Learned estimates of DFT results:

ML-r²SCAN+rVV10 with HSE06 band edges run on Ca2GeSe4 (P21/m, #11), V(Ge), at the chemical potential limit most favorable to the defect (remark: further charges may be stable) finished: midgap formation energy = 1.79 eV
ML-r²SCAN with HSE06 band edges run on Rb2SiP2 (Ibam, #72), H(i), at the chemical potential limit most favorable to the defect (remark: further charges may be stable) finished: midgap formation energy = 1.42 eV
ML-r²SCAN with HSE06 band edges run on elemental silicon (Fd-3m, #227), Mn(Si), at the chemical potential limit most favorable to the defect (remark: further charges may be stable) finished: midgap formation energy = 2.66 eV
ML-r²SCAN with HSE06 band edges run on Cu4SnP10 (R3m), interstitial Co, in the growth that favours it most (remark: further charges may be stable) finished: midgap formation energy = 2.10 eV
ML-r²SCAN+rVV10 with HSE06 band edges run on SrB2S4 (P4/nbm, #125), Sr(B), at the chemical potential limit most favorable to the defect (remark: further charges may be stable) finished: midgap formation energy = 3.29 eV
ML-r²SCAN with HSE06 band edges run on ReLi3N3 (P21/c, #14), Li(i), at the chemical potential limit most favorable to the defect (remark: further charges may be stable) finished: midgap formation energy = 0.37 eV
an ML model of the study of a defect (r²SCAN, against HSE06's band edges) run on ruthenium diantimonide (Pnnm, #58), Bi(Ru) (remark: further charges may be stable) finished: defect formation energy at mid-gap under the most favorable growth conditions = 2.52 eV
ML-r²SCAN with HSE06 band edges run on Mg4RbP3 (R-3m, #166), Se(P), at the chemical potential limit most favorable to the defect (remark: further charges may be stable) finished: midgap formation energy = -0.10 eV